Task: estimate the ML model of a dielectric-dependent hybrid with spin–orbit coupling result for a NaNbO3/LaAl0.5Sc0.5O3 heterostructure, strained to LaScO3 (001) (remark: this method failed a lab check).
Answer: hole barrier from the first layer into the second 0.29 eV